Estimated by a model fitted to DFT

* cubic RbBr (100)/Ruddlesden-Popper Ba2ZrS4 (001): ML-r²SCAN+rVV10 work of separation 0.6 J m⁻²
* fcc Co (111)/rhombohedral PdCoO2 (01-15): ML-r²SCAN+rVV10 work of separation 2.4 J m⁻²
* rock-salt LiF (100)/perovskite LaLuO3 (100): ML-r²SCAN+rVV10 work of separation 0.7 J m⁻²
* P6/mmm NdGa2(10-11) on P63/mmc ScTe(10-13): ML-r²SCAN+rVV10 work of separation 1.9 J m⁻²
* orthorhombic BaTiO3 (100)/fluorite CaF2 (111): ML-r²SCAN+rVV10 work of separation 0.6 J m⁻²
* P4/nmm ZrS(001) on Fddd TiGe2(001): ML-r²SCAN+rVV10 work of separation 1.3 J m⁻²
* P21/c Co2Al9(101) on 6H SiC(0001)B: ML-r²SCAN+rVV10 (remark: this method failed a lab check: work of separation) work of separation 3.7 J m⁻²
* C40 NbGe2 (10-10)/fcc Cu (111): ML-r²SCAN+rVV10 work of separation 2.6 J m⁻²